trigonal Li2Ta23Ti2Ga intermetallic (space group P-3m1) was studied in ML-DFT-r2SCAN, where its interband ε2 (1.5 eV) equals 25.

Within ML-DFT-r2SCAN, tetragonal Y2IrInB (yttrium iridium indium boride) (space group P4/mmm) is found to have an interband ε2 (1.5 eV) of 18.

Within ML-DFT-r2SCAN, orthorhombic Ba3LaZr2NiSn6 (space group Amm2) is found to have an interband ε2 (1.5 eV) of 18.

hexagonal ScAl4 intermetallic (space group P-62m) was studied in ML-DFT-r2SCAN, where its interband ε2 (1.5 eV) equals 42.

orthorhombic Ti2Cu3Si3 (titanium copper silicide) (space group Pmmm) was studied in ML-DFT-r2SCAN, where its interband ε2 (1.5 eV) equals 20.

rhombohedral LaCuGa4B2 (lanthanum copper gallium boride) (space group R-3m) was studied in ML-DFT-r2SCAN, where its interband ε2 (1.5 eV) equals 28.

monoclinic Pu3Al4Ge2 (plutonium aluminum germanide) (space group C2/m) was studied in ML-DFT-r2SCAN, where its interband ε2 (1.5 eV) equals 25.

Within ML-DFT-r2SCAN, orthorhombic Y6Ni2Au intermetallic (space group Immm) is found to have an interband ε2 (1.5 eV) of 25.